ML-r2SCAN predicts that Y₂Ir₉B₆ in P6/mmm has a mean atomic volume of 13.2 Å^3/atom.